Output of a DFT surrogate for known or invented materials (not simulated directly):

Calculations on YCeH2Te2 [P-6m2] with ML-DFT-r2SCAN yield a hole effective mass in the ab plane of 7.0 m_e.
Calculations on AgLaCaF6 [P-31c] with ML-DFT-r2SCAN yield a hole effective mass in the ab plane of 16.4 m_e.